Estimates, from a fitted model

For each compound: ML-estimated ΔH_f [eV atom⁻¹]; ML-estimated thermal conductivity [W/m·K]
Ta3Pb 0.02 10.5
Ta2Hg2O7 -2.11 1.35
Rb2TiF6 -3.44 1.65
Rb2KCl3 -2.25 2.12
LiScF4 -3.93 5.3
Ca2SiH2S5 -1.31 1.90
SnSeS3 -0.32 1.54
CsLaO2 -2.86 1.94
Lu0.99In0.01H1.5 -0.70 35.0
KCs2ClO -1.66 0.62
AlLaH6 -0.34 4.21
ordered Ca0.5Ba0.5O -3.05 3.01
H2NiO5Se -1.04 3.06
ZrTe2O8 -1.79 5.6
Cr0.79Nb0.21 0.01 30.6
Ti2Fe -0.16 19.7